Estimates, from a fitted model

Columns: ML-estimated band-gap energy [electronvolts]; ML-estimated atomic volume [Å³]; ML-estimated incompressibility [GPa]; ML-estimated rigidity modulus [GPa]; ML-estimated static dielectric constant
Ga₁.₆₅Sb₀.₃₅Te₀.₃: 0.64 24 44.9 24.7 24
Rb2H2WO5: 4.92 16.0 25.7 11.1 6.5
Ag2Se2O7: 2.80 13.8 46.0 11.5 9
Fe-Ga-Al compound FeGa₂.₇₄Al₀.₂₆: 0.39 15.8 101 70 35
Zn0.1Hg0.9Se: 0.51 28 55 15.6 22
GeSrS3: 3.04 25 38.0 19.4 10
KTa₃W₂O₁₂: 2.08 13.0 163 76 37
Lu₂Te₃ (lutetium telluride): 1.22 33 39.4 23.6 16
Ca0.025Sr0.475TaO3: 3.74 13.1 145 82 44
SnSr₂Te₂Se₂: 1.11 32 30.2 15.4 13
WMnLaNaF₆: 2.94 14.3 68 27.2 10
CoRbC₃N₃: 3.54 16.9 31.6 17.6 6.3
Zn₂BiS₁.₆Se₀.₄I₃: 1.77 31 23.7 11.6 15
Ba0.6CeSn2Ag0.4Se6: 1.07 27 41.7 19.3 19
H₄IBrO₄: 3.57 13.3 15.8 8.2 6.7